These calculated values have been blurred a little, so none is exact

bixbyite In2O3 (space group Ia-3), Mo_In-N_O pair by approximate HSE06 (remark: the host may rearrange around Mo_In–N_O(+4)) -> +4/+2 charge-state transition energy above the VBM 0.29 eV